Neural-network predictions for known or invented materials (not simulated directly)

With ML-r2SCAN and PBEsol+U, we obtain for MoGaYO6 (Pc, monoclinic) a static dielectric constant of 28.8.